Values estimated by a neural network for materials that may not exist.

| formula | space group | theory | ionic permittivity |
|---|---|---|---|
| Ca2AlNbO6 | R3 | ML-r2SCAN and HSE06 | 18.6 |
| strontium oxide Sr3O4 | Pbam | ML-DFT (r2SCAN) | 10.0 |
| CsCaP3O9 | Pnma | ML-r2SCAN and HSE06 | 3.06 |
| Sm3AuO6 | P-1 | ML-PBEsol+U | 11.0 |
| strontium molybdenum oxide Sr2Mo3O8 | C2/c | ML-DFT (r2SCAN) | 8.0 |
| DyCrO4Cl | C2/m | ML-DFT (r2SCAN) | 5.9 |
| RbLi2BTe3 | Pnma | ML-DFT (r2SCAN) | 4.27 |
| CaTb2O4 | Fd-3m | ML-DFT (r2SCAN) | 9.8 |
| MgPb3Se4S2 | Cm | ML-r2SCAN and r2SCAN+rVV10 | 22.4 |
| holmium technetium oxide Ho5Tc2O12 | C2/m | ML-PBEsol+U | 10.9 |
| Ba2Cr2Ge4O13 | C2/m | ML-r2SCAN+U and HSE06 | 6.5 |
| zinc lutetium rhodium oxide Zn2Lu3RhO8 | R-3m | ML-r2SCAN+U and HSE06 | 8.4 |